AgZr5H3O2N4·2H2O (space group P1); ML-r²SCAN+rVV10; CBM effective mass 2.1 mₑ
a-Ta0.5Ge0.5O1.5N0.5; ML-DFT-HSE06 (remark: a learned potential made the glass); estimated band gap (tail states included) 3.5 eV
film of I4/m Ti4O5 (101) on P-1 In4Pt3O12 (100), coincidence cell 2; ML-r²SCAN+rVV10 (remark: this method failed a lab check); work of separation 5.5 J/m²
K3AlAs2 (space group P-1), Ag on Al's site, in the growth that favours it most; ML-r²SCAN+rVV10 with HSE06 band edges (remark: further charges may be stable); defect formation energy E^f for a mid-gap Fermi level 0.8 eV
nickel iron oxide Ni2FeO4 (space group Cmmm, No. 65), (100) slab; an ML model of the study of adsorption in HSE06+D4 (starting from r²SCAN's structures); HSE06+D4 adsorption energy of hydrogen -1.6 eV
HoSc2Mn4Co2Ge6 (space group Imm2), Co and Ho on each other's sites, charge: 0; ML-DFT-r2SCAN; ΔE for site exchange of a nearby atom pair 2.6 eV
junction between Zn0.875Mg0.125Se0.6875Te0.3125 and Al0.875Ga0.125As0.4375Sb0.5625 on a (001) GaAs0.3125Sb0.6875 substrate; ML-HSE06 + spin-orbit coupling (remark: this method failed a lab check); band offset VBM(Zn0.875Mg0.125Se0.6875Te0.3125) − VBM(Al0.875Ga0.125As0.4375Sb0.5625) -0.7 eV
GeTaO4 (space group I41md); ML-r²SCAN+U and HSE06; ion-clamped dielectric constant 5.0
W2B on SiGe(110); ML-r²SCAN with HSE06 band edges (remark: this method failed a lab check); n-type Schottky barrier 0.6 eV
Ba-Y-In compound Ba3YIn2 (space group Cmmm, No. 65); ML-DFT-r2SCAN; plasma energy 2.4 eV
a-ZrO2-Ta2O5-Al2O3 (18.4 mol% Ta2O5 and 17.7 mol% Al2O3, balance ZrO2); ML-r²SCAN+rVV10 (remark: a learned potential made the glass); density 5.9 g/cm³
thorium platinum antimonide Th3Pt4Sb4 (space group P-43m, No. 215), temperature: 300; ML-DFT-r2SCAN; isotope-pure κph at T = 300 K, averaged over directions (BTE, r2SCAN) 1.8 W m⁻¹ K⁻¹
amorphous Co65B15W20; ML-DFT-r2SCAN (remark: a learned potential made the glass); E_form 0.1 eV/atom
SrTi12Si12Ag7Pd2 (space group P4/nmm); ML-DFT-HSE06; estimated energy band gap 0.0 eV
K0.5Na0.5Ta0.75Nb0.25O3/LaAl0.5Sc0.5O3 on KTaO3(001); an ML model of a dielectric-dependent hybrid + spin-orbit coupling (remark: this method failed a lab check); band offset VBM(K0.5Na0.5Ta0.75Nb0.25O3) − VBM(LaAl0.5Sc0.5O3) 0.0 eV
In-Pd-Bi compound InPd4Bi2 (space group Cmmm, No. 65); ML-DFT-r2SCAN; incompressibility 92 GPa
P2/c ScNbO4(010) on R-3m RbLuS2(0001); ML-r²SCAN+rVV10 (remark: this method failed a lab check); work of separation 0.2 J/m²
Ba2Sr13 (space group P-1); ML-DFT-r2SCAN; estimated energy band gap 0.0 eV
Fe-Co-In compound Fe5CoIn2 (space group Pbam, No. 55), (041) slab; ML-RPBE; energy of hydrogen adsorption with the revised Perdew–Burke–Ernzerhof (RPBE) functional -0.6 eV
Be on BP(001); ML-DFT-r2SCAN; interfacial energy 1.9 J/m²
Rb4Sn2Te7S (space group Fm-3m, No. 225), temperature: 300; ML-r²SCAN+rVV10; isotope-pure κph at T = 300 K, averaged over directions (BTE, r2SCAN) 0.32 W m⁻¹ K⁻¹
film of R-3m RbLuSe2 (10-11) on P63/mmc MoTe2 (0001); ML-r²SCAN+rVV10 (remark: this method failed a lab check); work of separation 0.2 J/m²
scandium molybdenum boride Sc3MoB4 (space group Pm, No. 6); ML-DFT-r2SCAN; plasma energy 3.0 eV
AlCo15Ni6Pt12Rh2 (space group I-4m2); ML-DFT-r2SCAN; modulus of rigidity 92 GPa